Within ML-r²SCAN, cubic InPdCu₂ [Fm3̄m, #225] is found to have a highest lattice vibrational frequency of 197 cm^-1.